Neural-network predictions for possibly hypothetical materials (not first-principles results):

Calculations on monoclinic K7OI4 in C2/m, monoclinic with ML-r2SCAN+rVV10 yield an energy of formation of -1.41 eV/atom.
Calculations on orthorhombic SrEu2MgSi2 in Pnma, orthorhombic with ML-DFT (r2SCAN) yield a plasma frequency of 0.73 eV.
Calculations on monoclinic Be2Ge2As3P (11-1) in C2, monoclinic (from the bulk band edges) with ML-hybrid DFT (HSE06) yield an ionization energy of 5.39 eV.
With ML-DFT (r2SCAN), we obtain for a single Pa ↔ Se site swap in rhombohedral PaOSeI in R3m, rhombohedral (charge: 0) an energy to exchange two nearby atoms of 7.22 eV.
Calculations on Sc3Pd8Ga in Cmmm with ML-DFT (r2SCAN) yield a plasma frequency of 3.51 eV.
Calculations on rhombohedral Sr6HoLa(BO3)6 in R-3, rhombohedral (T/K = 300) with ML-DFT (r2SCAN) yield an isotopically pure lattice thermal conductivity of 1.17 W/(m K).
With ML-r2SCAN+D3, we obtain for amorphous gallium-germanium-silicon-tellurium (11 at.% Ga, 11 at.% Ge, 15 at.% Si and 63 at.% Te) (remark: a learned potential made the glass) a predicted gap without tail states of 1.13 eV.
With ML-hybrid DFT (HSE06), we obtain for amorphous gallium-germanium-silicon-tellurium-sulfur (8 at.% Ga, 25 at.% Ge, 19 at.% Si, 26 at.% Te and 22 at.% S) (remark: a learned potential made the glass) a predicted gap without tail states of 1.75 eV.
With ML-DFT (r2SCAN), we obtain for orthorhombic Li4Mn2Ge2Se9S in Pmn2_1, orthorhombic a shear modulus of 12.5 GPa.
Calculations on tetragonal AsF5 in I4/m, tetragonal with ML-r2SCAN+rVV10 yield a mean linear thermal expansion at 300 K of 32.1 ppm/K.
Calculations on interstitial Na in K4PbO4 in P-1 (in the growth that favours it most) with ML-r2SCAN with HSE06 band edges (remark: further charges may be stable) yield a formation energy with Fermi level in mid gap of 0.06 eV.
Calculations on the In0.625Ga0.375As0.625P0.375/Cd0.375Mg0.625S0.4375Se0.5625 interface on a (001) ZnS0.4375Te0.5625 substrate with ML-HSE06 with spin–orbit coupling (remark: this method failed a lab check) yield a hole barrier from the first layer into the second of 1.44 eV.
Calculations on orthorhombic Ba(SCAs)Cl·H2O in Pnma, orthorhombic with ML-r2SCAN+rVV10 yield a shear modulus of 13.2 GPa.
Calculations on an orthorhombic OsP2 (101)/HfO2 (001) (Pbca) stack, fit 2 with ML-r2SCAN+rVV10 (remark: this method failed a lab check) yield a work of separation of 1.62 J/m².
With ML-DFT (r2SCAN), we obtain for cubic GaZn5 in F-43m, cubic a predicted band gap of 0.00 eV.
Calculations on amorphous Si69Ca16La15 oxynitride with 48% N with ML-r2SCAN with HSE06's shift (remark: a learned potential made the glass; this method failed a lab check) yield a predicted Tauc gap of 4.71 eV.